Estimates for ideal, clean interfaces

Within ML-estimated r2SCAN+rVV10, I41/amd Sn(100) on P-3m1 NiTe2(0001) is found to have a work per unit area to separate the interface into two free surfaces of 0.66 J m⁻².
the Hf2S(0001)/Co2MnSi(111) interface was studied in ML-estimated r2SCAN+rVV10, where its work per unit area to separate the interface into two free surfaces equals 4.61 J m⁻².
the TiSi2(010) [Fddd]/YPd3(100) interface was studied in ML-estimated r2SCAN+rVV10, where its work per unit area to separate the interface into two free surfaces equals 3.59 J m⁻².
Within ML-estimated r2SCAN+rVV10, the Na(110)/Ta3AlC2(0001) interface is found to have a work per unit area to separate the interface into two free surfaces of 1.42 J m⁻².